Approximate values: calculated results with some random noise added.

In the approximate r²SCAN+rVV10 description of P6/mmm TaB2(0001) on R-3c Al2O3(0001) (remark: this method failed a lab check: work of separation), the ideal work of separation is about 1.35 J m-2.
For the cubic La2O3 (110)/BaS (100) interface, approximate r²SCAN+rVV10 gives the ideal work of separation as about 0.70 J m-2.
The ideal work of separation for I41/amd YSi2(103) on C2/c Y2SiO5(11-1) (remark: this method failed a lab check: work of separation), according to approximate r²SCAN+rVV10, is 1.04 J m-2.
Modelling the LaPd3 (110)/La2O2Te (103) interface (remark: this method failed a lab check: work of separation) with approximate r²SCAN+rVV10, one finds that the ideal work of separation is about 1.98 J m-2.
For the Ca (100)/VN (100) interface, we find the approximate r²SCAN+rVV10 ideal work of separation to be about 2.09 J m-2.
Approximate r²SCAN+rVV10 | the Ag3PO4 (100)/Pb2ZrTiO6 (110) [perovskite (100)] interface | ideal work of separation | about 1.3 J m-2
The value we adopt for the approximate r²SCAN+rVV10 ideal work of separation of the Ta4AlC3 (0001)/Fe4N (111) interface is about 5.12 J m-2.
The entry for P63/mmc MoS2(0001) on Fm-3m PbS(111) records the approximate r²SCAN+rVV10 ideal work of separation as 0.2 J m-2.
We consider the AlN (10−10)/Mg (0001) interface (remark: this method failed its lab check), for which the approximate r²SCAN+rVV10 ideal work of separation is 1.43 J m-2.
In the case of the Cr (100)/PbSe (100) interface (remark: this method failed a lab check: work of separation), the ideal work of separation from approximate r²SCAN+rVV10 is about 1.29 J m-2.
In this work, the ideal work of separation for the NbAs (001)/Ti2O3 (11-20) interface at the approximate r²SCAN+rVV10 level is 3.1 J m-2.
Within approximate r²SCAN+rVV10, the ideal work of separation for the TaN (10-11) [P-62m]/HoTl (100) interface comes to about 3.4 J m-2.
The approximate r²SCAN+rVV10 prediction for the ideal work of separation of the ZrSi (001)/SiC (110) [F-43m] interface (remark: this method failed a lab check: work of separation) is about 2.39 J m-2.
Note on Fm-3m Pt(110) on Im-3m W(110): ideal work of separation with approximate r²SCAN+rVV10 is about 5.20 J m-2.
